P6/mmm ZrB2(10-11) on P4/mmm FePt(101) by ML-r2SCAN+rVV10 (remark: this method failed a lab check) => work of interfacial separation 3.86 J/m²
V2MoO8(100) covered by GaF3(01-12) by ML-r2SCAN+rVV10 with HSE06 band edges => ΔEv (film relative to the substrate) -3.47 eV
rock salt-structured HfC(001) with a Cu(111) overlayer by ML-r2SCAN+rVV10 (remark: this method failed a lab check) => work of separation (WoS) 2.50 J/m²
Pd3Te2(010) contact to As2S3(010) by ML-r2SCAN+rVV10 with HSE06 band edges (remark: this method failed a lab check) => Schottky barrier Φn 1.19 eV
Co3Ti in contact with amorphous HfSiO4 by ML-r²SCAN (remark: a learned potential made the glass; this method failed a lab check) => effective gate work function φm,eff 4.26 eV
triclinic ZnVO3F [P-1] by ML-r²SCAN (remark: without LO-TO splitting) => highest Γ-point phonon frequency 963 cm⁻¹
AlAs/Al0.4375In0.5625P heterojunction, coherently strained to (001)-oriented GaSb by ML-HSE06+SOC (remark: this method failed a lab check) => ΔEv (first layer relative to the second layer) 0.14 eV
GaN covered by amorphous BTmO3 by ML-r2SCAN with hybrid band edges (remark: a learned potential made the glass; this method failed a lab check; 4f levels left out) => conduction-band offset ΔEc (insulator relative to the semiconductor) 2.83 eV
orthorhombic Re2Rh [Cmcm] by ML-r2SCAN+rVV10 => G-modulus 187 GPa
amorphous Ge0.57Y0.43O1.506N0.186 by ML-r²SCAN (remark: a learned potential made the glass) => ΔEf -2.60 eV per atom
bilayer Zn3Al2S6 by ML-r2SCAN+rVV10 (remark: this method failed a lab check) => interlayer separation energy 0.392 J/m²
tetragonal GaAlSb2 [I-42d], aluminum diffusion via vacancies, ion charge: 3, path: the easiest by ML-r2SCAN+rVV10 on a learned potential's paths => migration barrier 1.76 eV